Estimates for ideal, clean interfaces

the interface between Ag (111) and MoC (10−10) was studied in ML-estimated r2SCAN+rVV10 (remark: this method has passed no lab check, and failed one on pairs that react), where its ideal work of separation (W$_{sep}$) equals 2.55 J/m2.
R-3m Y$_{2}$C (0001) grown on F-43m GaAs (110) was studied in ML-estimated r2SCAN+rVV10 (remark: this method failed a lab check: work of separation), where its separation work equals 2.14 J/m2.